Estimated by a model fitted to DFT

- m-HfO2, carbon in place of one hafnium atom paired with a Te_O substitution: ML-HSE06 charge-conserving binding energy for C_Hf(0) + Te_O(0) → C_Hf–Te_O(0) 3.01 eV
- α-Al2O3, complex of a Sn atom occupying an Al site and a F_i interstitial: surrogate HSE06 complex binding energy with E_F at the conduction band's bottom 0.16 eV
- monoclinic Ga2O3, N at an interstitial site in the first coordination shell of Fe occupying one Ga site: estimated HSE06 binding energy for E_F pinned at mid-gap 0.11 eV
- β-Si3N4 in P63/m, manganese on the silicon site paired with tin substituting for silicon: estimated HSE06 binding energy (positive if they attract) (Mn_Si(-1) + Sn_Si(0) → Mn_Si–Sn_Si(-1)) 0.11 eV